Machine-learning estimates for known or invented materials (not first-principles results).

[ML-DFT (r2SCAN)] HfN on InAlP2(001): areal energy density of the interface = 1.0 J/m2
[ML-DFT (r2SCAN)] NiSi2 on AlGaN2(0001): areal energy density of the interface = 1.2 J/m2
[ML-DFT (r2SCAN)] 4H-SiC(0001) covered by W: areal energy density of the interface = 2.5 J/m2
[ML-DFT (r2SCAN)] β-Ga2O3(100) covered by CuGa2: areal energy density of the interface = 1.3 J/m2